Crystal, Symmetry, Case, Theory, Remark, Result
P17H12Cl2N2O2, C2, -, ML-r2SCAN+rVV10, -, predicted direct gap Eg^dir 1.84 eV
Cs3K2SrPd3C6(111) slab, C2/m, -, ML-DFT-r2SCAN, -, isotropic surface stress f (tensile positive) 0.23 N/m
Fe4AgZn2 intermetallic, R-3m, -, ML-DFT-r2SCAN, -, lowest plasmon excitation energy 13.2 eV
strontium ruthenium platinum oxide (Sr4Ru3PtO12), P-3m1, "V(O)^×, O-rich chemical potentials", ML-DFT-r2SCAN, -, change in total magnetization 0.02 μB
La4Zr3TiSb8Rh8, I-42d, -, ML-DFT-r2SCAN, -, ⟨ωph⟩ 143 1/cm
Li2CdSiTeSe3, Cm, "V(Se), at the defect's most favorable μ limit", ML-r2SCAN+rVV10 with HSE06 band edges, further charges may be stable, E_form at the VBM (q = +1) 1.29 eV
Ba3In6S8O4, Cmcm, -, ML-DFT-r2SCAN, -, specific heat at constant volume at 298 K 0.334 J/g·K
VNi4Ru, Cmcm, -, ML-DFT-r2SCAN, -, B 243 GPa
C24H44N2O4, P-1, -, ML-r2SCAN+rVV10, -, slope of Eg versus pressure -43 meV/GPa
zirconium nickel sulfide (Zr4Ni2S), C2/m, -, ML-DFT-r2SCAN, -, plasma frequency along the direction where it is lowest 2.28 eV
Sc4AuSn8 intermetallic, Pmm2, -, ML-DFT-r2SCAN, -, interconnect figure of merit ρλ 21.5 ×10⁻¹⁶ Ω m²
NOs2Si2, I4/mmm, -, ML-DFT-r2SCAN, -, reflectivity (633 nm) 43.2 %
Ta2Al10Co10GePd5, P4/mmm, -, ML-DFT-r2SCAN, -, "ωp,max 4.01 eV"
Ba2CaB6O12, R-3, -, ML-r2SCAN+rVV10 shifted to the HSE06 gap, -, threshold energy for direct absorption of 10 per micrometer 8.11 eV
Mg3FeSi4O12, Pm, Cl on O's site, ML-r2SCAN with HSE06 band edges, further charges may be stable, transition level ε(+1/0) measured down from the CBM 1.29 eV
molybdenum arsenide (Mo7As), Fmmm, -, ML-DFT-r2SCAN, -, magnetization 0.031 T